| crystal | space group | system | functional | remark | result |
|---|---|---|---|---|---|
| orthorhombic Cd₂Nb₂O₇(2 1 1) surface | Ima2 | from the bulk band edges | ML-HSE06 | - | ionization potential (IP) 7.89 eV |
| amorphous As29Sb8Se63 | - | - | ML-r2SCAN+D3 | a learned potential made the glass | formation energy per atom (ΔEf) -0.05 eV atom⁻¹ |
| monoclinic HgB₂PbSe₅(1 0 0) surface | P2 | - | ML-r²SCAN | - | surface formation energy 0.17 J/m^2 |
| monoclinic Zr₃NbN₂ | P2₁/m | - | ML-r²SCAN | - | bulk modulus 190 GPa |
| Pnma Nb2C(100) on R-3m Ba2NF(10-14) | - | - | ML-r2SCAN+rVV10 | this method failed a lab check | work of separation 2.17 J/m^2 |
| monoclinic RbYP₄O₁₂ | C2 | - | ML-r²SCAN | without LO-TO splitting | maximum zone-center phonon frequency (no LO-TO splitting) 1300 1/cm |
| orthorhombic SrNd₂O₄ | Pnma | - | ML-PBE0 | without LO-TO splitting | maximum zone-center phonon frequency (no LO-TO splitting) 594 1/cm |
| InAlSb (In content 31.25%)/InP interface, (001) orientation, at the in-plane lattice constant of AlAs₀.₂₅Sb₀.₇₅ | - | - | ML-HSE06 with spin–orbit coupling | this method failed a lab check | CBM of InP relative to In₀.₃₁₂₅Al₀.₆₈₇₅Sb -0.82 eV |
| monoclinic GaNbO₄(0 0 1) surface | C2/m | from the bulk band edges | ML-HSE06 | - | ionization potential (IP) 8.11 eV |
| trigonal CsKSn₂Bi₂ | P3m1 | - | ML-r2SCAN+rVV10 | - | bulk modulus 22.7 GPa |
| Rb2Pu3O8(TeO3)2 | P-1 | - | ML-r2SCAN+U | - | predicted bandgap energy 1.58 eV |
| amorphous zinc gallium tin oxide (Ga/(Zn+Ga+Sn) = 0.42, Sn/(Zn+Ga+Sn) = 0.1) | - | - | ML-r2SCAN+rVV10 | a learned potential made the glass | formation energy per atom (E_form) -1.78 eV atom⁻¹ |
| monoclinic Ca₃Co₃Au | C2/m | - | ML-r²SCAN | - | unscreened plasma frequency 2.40 eV |
| monoclinic Sr₂V₂O₇ | C2/c | - | ML-r²SCAN | - | clamped-ion permittivity ε∞ computed with the r2SCAN functional 3.20 |
| CuInSe₂ (101) (I4̄2d) with a K₂O (111) (Fm3̄m) overlayer | - | - | ML-r2SCAN+rVV10 with HSE06 band edges | - | VBM of K₂O relative to CuInSe₂ 0.22 eV |
| NiAl(110) on RuO2(101) (rutile structure) | - | - | ML-r2SCAN+rVV10 | this method failed a lab check | work of separation 2.74 J/m^2 |
| orthorhombic ScVO₄ | Cmcm | oxygen vacancy | ML-HSE06 | further charges may be stable | (+1/0) CTL above the VBM 3.74 eV |
| monoclinic Ni₂Mn₃O₈(3 1 1̄) surface | C2/m | - | ML-r²SCAN | - | ionization potential (IP) 6.38 eV |
| monoclinic CdAl₄As₄Se | Cm | - | ML-HSE06 | - | predicted bandgap energy 2.34 eV |
| TaON (100) (P2₁/c) with a CoF₂ (100) (P4₂/mnm) overlayer | - | - | ML-r2SCAN+rVV10 with HSE06 band edges | - | VBM of CoF₂ relative to TaON -0.22 eV |
| trigonal BaNbSbO₆ | P3̄1c | titanium at the niobium position | ML-r2SCAN with HSE06 band edges | further charges may be stable | acceptor ionization energy (0/−1) 1.50 eV |
| ErPtSi | Pnma | - | ML-r²SCAN | - | electron-phonon resistivity at 300 K 32.0 uOhm cm |
| Li3Be3As2P | P4/mcc | - | ML-r²SCAN | - | bulk modulus 60 GPa |
| monoclinic Mg₅Be₄Ge₁₀N₂₀ | C2/m | - | ML-r²SCAN | - | predicted bandgap energy 2.54 eV |
| RbZr2Ti3NbO13 | P21/m | (100) surface | ML-r²SCAN | - | ionization potential (IP) 5.47 eV |
| orthorhombic K₁₀BaHf₁₀OsO₂₉ | Immm | temperature: 300 | ML-r²SCAN | - | mean κ_lat at 300 K with no phonon–isotope scattering (r2SCAN phonon BTE) 4.6 W/(m·K) |
| In₀.₆₂₅Ga₀.₃₇₅As₀.₉₃₇₅Sb₀.₀₆₂₅/InGaAs (In content 56.25%) interface, (110) orientation, at the in-plane lattice constant of InP | - | - | ML-HSE06 with spin–orbit coupling | this method failed a lab check | VBM of In₀.₆₂₅Ga₀.₃₇₅As₀.₉₃₇₅Sb₀.₀₆₂₅ relative to In₀.₅₆₂₅Ga₀.₄₃₇₅As 0.13 eV |
| tetragonal V₅Li₄Mn | P4/mmm | - | ML-r²SCAN | - | unscreened plasma frequency 2.94 eV |
| amorphous lanthanum silicon tantalum oxide (Si/(La+Si+Ta) = 0.25, Ta/(La+Si+Ta) = 0.04) | - | - | ML-r²SCAN | a learned potential made the glass | predicted bandgap energy with band tails included 4.20 eV |
| tetragonal Mn₂ZnGa₂Co₂Ni | I4/mmm | - | ML-r²SCAN | - | bulk modulus 150 GPa |
| orthorhombic Mg₅MnPt₆(0 0 1) surface | Immm | - | ML-r²SCAN | - | surface formation energy 1.57 J/m^2 |
| AlGaP (Al content 18.75%)/Si₀.₂₁₈₇₅Ge₀.₆₈₇₅Sn₀.₀₉₃₇₅ interface, (110) orientation, at the in-plane lattice constant of Ge | - | - | ML-HSE06 with spin–orbit coupling | this method failed a lab check | CBM of Si₀.₂₁₈₇₅Ge₀.₆₈₇₅Sn₀.₀₉₃₇₅ relative to Al₀.₁₈₇₅Ga₀.₈₁₂₅P -0.14 eV |